Surrogate-model predictions

Crystal & Space group & Case & Functional & Remark & Result \\
\hline
tetragonal ZrO₂ & - & interstitial gold diffusion, charge state +1 & ML-estimated DFT (r2SCAN) & - & migration barrier 1.54 eV \\
monoclinic HfO₂ & - & defect pair of an iodine-on-oxygen substitution and a nitrogen-on-oxygen substitution & estimated hybrid DFT (HSE06) & shallow levels aren't counted & (+4/+2) charge transition level above the VBM 1.31 eV \\
α-Al₂O₃ & R-3c, No. 167 & defect pair of a tin-on-aluminum substitution and a manganese interstitial defect & surrogate hybrid DFT (HSE06) & shallow levels aren't counted & (-1/-2) charge transition level above the VBM 7.53 eV \\
4H-SiC & P6₃mc, No. 186 & defect pair of a fluorine-on-carbon substitution and a manganese interstitial defect & ML-predicted hybrid DFT (HSE06) & shallow levels aren't counted & (+1/0) charge transition level above the VBM 2.01 eV \\
wurtzite GaN & P6₃mc, No. 186 & defect pair of an iron-on-gallium substitution and a sodium-on-gallium substitution & ML-predicted hybrid DFT (HSE06) & - & Eb (EF = Ev + Eg/2, isolated defects minus complex) 0.13 eV \\
β-Ga2O3 & C2/m & Sn on Ga's site next to interstitial Ni & ML-hybrid DFT (HSE06) & - & Eb (Sn_Ga• + Niᵢ• → (Sn_Ga–Niᵢ)••, isolated defects minus complex) -0.54 eV \\
ZB GaAs & - & defect pair of a carbon interstitial defect and a chromium interstitial defect & ML-predicted hybrid DFT (HSE06) & - & Eb (Cᵢ× + Crᵢ• → (Cᵢ–Crᵢ)•, isolated defects minus complex) 1.04 eV \\
Si & Fd-3m & Sr migration by the interstitial mechanism, diamond-cubic, charge +2 & ML-predicted DFT (r2SCAN) & - & migration barrier 1.54 eV \\